a film of P3̄m1 TiTe₂(0001) on P4bm Ba₂TiSi₂O₈(110) was studied in ML-r2SCAN+rVV10 (remark: this method failed a lab check), where its work of separation W_sep equals 0.3 J m-2.
a film of Pbam Y₄C₅(010) on R3̄m KYS₂(101̄4) was studied in ML-r2SCAN+rVV10 (remark: this method failed a lab check), where its work of separation W_sep equals 1.1 J m-2.
Within ML-r2SCAN+rVV10, a film of P6₃/mmc Hf(101̄1) on F4̄3m InAs(110) (remark: this method failed a lab check) is found to have a work of separation W_sep of 2.5 J m-2.
a film of I4̄2d ZnCN₂(110) on Pm3̄m CoGa(111) was studied in ML-r2SCAN+rVV10 (remark: this method failed a lab check), where its work of separation W_sep equals 1.4 J m-2.
a film of I4̄2m Cu₂HgSiTe₄(001) on R3̄c NaNO₃(0001) was studied in ML-r2SCAN+rVV10 (remark: this method failed a lab check), where its work of separation W_sep equals 0.2 J m-2.
I4/mmm ZrAl3(001) on Pm-3m LaAlO3(110), fit 2 was studied in ML-r2SCAN+rVV10 (remark: this method failed a lab check), where its work of separation W_sep equals 1.6 J m-2.
Within ML-r2SCAN+rVV10, a film of Pm3̄m LaCd(100) on Fm3̄m Au(100), coincidence cell 2 (remark: this method failed a lab check) is found to have a work of separation W_sep of 3.3 J m-2.
a film of P3₁21 Te(101̄0) on I4̄2d CuAlSe₂(101), coincidence cell 2 was studied in ML-r2SCAN+rVV10 (remark: this method failed a lab check), where its work of separation W_sep equals 0.3 J m-2.